Estimated by a model fitted to DFT

Im-3m Nb(110) on P4/mmm BaNb4O6(100)
functional: ML-estimated r2SCAN+rVV10
work of interfacial separation: 3.31 J m⁻²

NbAu₂(101̄1) (P6/mmm)/magnesium orthogermanate (110) (Fd3̄m) interface
functional: ML-estimated r2SCAN+rVV10
remark: this method failed a lab check: work of separation
work of interfacial separation: 2.01 J m⁻²

tantalum digermanide (101̄0) (P6₂22)/CoPt(001) (P4/mmm) interface
functional: ML-estimated r2SCAN+rVV10
work of interfacial separation: 4.32 J m⁻²

BaAg₅(112̄1) (P6/mmm)/bismuth oxide (010) (P2₁/c) interface
functional: ML-estimated r2SCAN+rVV10
remark: this method failed a lab check: work of separation
work of interfacial separation: 0.78 J m⁻²